Properties predicted by machine learning for known or invented materials.

ML-r²SCAN+rVV10 gives CsSiTe$_3$ in Cc, no. 9 (at 300 K) an isotopically pure lattice thermal conductivity of 0.30 W/(m K).
ML-r²SCAN with HSE06 band edges gives TiRu on GaN(10-10) (remark: this method failed a lab check) an electron barrier of 0.6 eV.
ML-DFT (r2SCAN) gives Sn$_3$Ru deposited on a-Al$_2$O$_3$ (remark: a learned potential made the glass) a unrelaxed work of separation of 0.3 J/m².
ML-DFT (r2SCAN) predicts that W$_5$B$_4$C$_3$ in R3m, no. 160 has a plasma frequency of 3.7 eV.